A fitted model's guesses for known or invented materials (not simulated directly):

Calculations on MgMn2MoO6 (space group R-3m, rhombohedral) with ML-r2SCAN+U yield a compression modulus of 141 GPa. With ML-r2SCAN+U+rVV10, we obtain for ZnMnSiO4(010) (space group Cmcm, orthorhombic) a γ_surf of 1.08 J/m^2. With ML-DFT-r2SCAN, we obtain for CsCrSbO6(OH)·H2O (space group P21/c, monoclinic) an enthalpy of formation of -1.54 eV per atom. With ML-DFT-r2SCAN, we obtain for non-crystalline lanthanum yttrium oxide (La0.91Y0.09O1.5) (remark: a learned potential made the glass) a DC dielectric constant of 25.7. Calculations on Ca3Pd (space group Cmcm, orthorhombic) with ML-r2SCAN+rVV10 yield an enthalpy of formation of -0.38 eV per atom. Calculations on MnPtRhGa (space group F-43m, cubic) with ML-DFT-PBEsol yield an electrical resistivity at 300 K of 11.4 μΩ·cm. Calculations on the (1-10) surface of CaNi2F6 (space group P-1) (from the bulk band edges) with ML-DFT-HSE06 yield an ionisation energy of 8.53 eV. With ML-DFT-r2SCAN, we obtain for Y4RhSi3 (space group Pmm2, orthorhombic) a compression modulus of 89 GPa. Calculations on a neutral S vacancy in Yb3Ba2As2S2 (space group R-3m) (S-rich) with ML-DFT-r2SCAN yield a defect formation enthalpy ΔHf of 5.58 eV. Calculations on NaInW2O8 (space group P-1, triclinic) with ML-DFT-r2SCAN yield a static k value of 12.0. With ML-r2SCAN with hybrid band edges, we obtain for the GaN/amorphous Ta2Zr2O9 interface (remark: a learned potential made the glass; this method failed a lab check) a conduction band offset of the insulator with respect to the semiconductor of 1.32 eV. With ML-HSE06+SOC, we obtain for the AlGaP (Al fraction 0.6875)/AlGaP (Al fraction 0.5625) heterojunction, coherently strained to (001)-oriented AlP (remark: this method failed a lab check) a valence band offset of the first layer with respect to the second layer of -0.07 eV. Calculations on V2Mo2O11 (space group Pmn21, orthorhombic) with ML-DFT-r2SCAN yield an estimated bandgap of 1.53 eV. Calculations on HfZn2 on an AlAs (110) substrate with ML-r2SCAN with HSE06 band edges (remark: this method failed a lab check) yield an n-type Schottky barrier height of 0.74 eV. With ML-r2SCAN+rVV10 with HSE06 band edges, we obtain for HfSe2 monolayer/Co (10-10) (remark: this method failed a lab check) an n-type Schottky barrier height of 0.21 eV. With ML-DFT-r2SCAN, we obtain for TaGa12(110) (space group Fm-3m, cubic) a work function Φ of 4.22 eV. Calculations on CaBeNBr(101) (space group Pbca, orthorhombic) with ML-r2SCAN+rVV10 yield an ionisation energy of 4.55 eV. With ML-DFT-r2SCAN, we obtain for ZnSnAsP(010) (space group Cc, monoclinic) a γ_surf of 0.75 J/m^2. With ML-DFT-r2SCAN, we obtain for a neutral Co vacancy in LuCoAl (space group Amm2, orthorhombic) (in the cobalt-rich limit) a defect formation enthalpy ΔHf of 1.19 eV. Calculations on a neutral Sn vacancy in LuHfSn3Bi3O14 (space group P-1, triclinic) (in the tin-rich limit) with ML-DFT-r2SCAN yield a defect formation enthalpy ΔHf of 8.85 eV. With ML-DFT-r2SCAN, we obtain for YIn3C3(0001) (space group P63/mmc, hexagonal) a work function Φ of 3.13 eV. Calculations on the β-(Al0.375Ga0.625)2O3/β-(Al0.625Ga0.375)2O3 heterojunction, coherently strained to (−201)-oriented β-AlIn0.25Ga0.75O3 with an ML model of a dielectric-dependent hybrid+SOC (remark: this method failed a lab check) yield a conduction band offset of the second layer with respect to the first layer of 0.45 eV. Calculations on Ho3Ga4(001) (space group Immm, orthorhombic) with ML-r2SCAN+rVV10 yield a work function Φ of 2.80 eV. With ML-DFT-r2SCAN, we obtain for Mg7Mn14Ga3Co28Mo7(01-15) (space group R-3m, rhombohedral) a work function Φ of 4.08 eV.